* BiMo on amorphous HfO2: ML-DFT (r2SCAN) (remark: a learned potential made the glass; this method failed a lab check) effective work function 4.2 eV
* Y3Ru on amorphous ZrO2: ML-DFT (r2SCAN) (remark: a learned potential made the glass; this method failed a lab check) effective work function 3.6 eV
* Hf3Zr deposited on a-Al2O3, with 7 O/nm² at the interface: ML-DFT (r2SCAN) (remark: a learned potential made the glass; this method failed a lab check) effective work function 3.5 eV
* Ru3Nb on amorphous ZrO2 with 4.5 O/nm² between them: ML-DFT (r2SCAN) (remark: a learned potential made the glass; this method failed a lab check) effective work function 4.5 eV
* Ca3Pd on amorphous HfO2: ML-DFT (r2SCAN) (remark: a learned potential made the glass; this method failed a lab check) effective work function 3.2 eV
* crystalline La3HfN4 deposited on a-HfSiO4, with 7 O/nm² at the interface: ML-DFT (r2SCAN) (remark: a learned potential made the glass; this method failed a lab check) effective work function 3.9 eV
* Ga3Zr deposited on a-Al2O3: ML-DFT (r2SCAN) (remark: a learned potential made the glass; this method failed a lab check) effective work function 4.0 eV
* crystalline HfNbN2 deposited on a-HfO2: ML-DFT (r2SCAN) (remark: a learned potential made the glass; this method failed a lab check) effective work function 4.3 eV
* MnPt deposited on a-ZrO2, with 4.5 O/nm² at the interface: ML-DFT (r2SCAN) (remark: a learned potential made the glass; this method failed a lab check) effective work function 5.0 eV
* Ga3V deposited on a-HfO2: ML-DFT (r2SCAN) (remark: a learned potential made the glass; this method failed a lab check) effective work function 3.9 eV
* Rh3W on amorphous Al2O3: ML-DFT (r2SCAN) (remark: a learned potential made the glass; this method failed a lab check) effective work function 4.6 eV
* W3Pb deposited on a-ZrO2: ML-DFT (r2SCAN) (remark: a learned potential made the glass; this method failed a lab check) effective work function 4.3 eV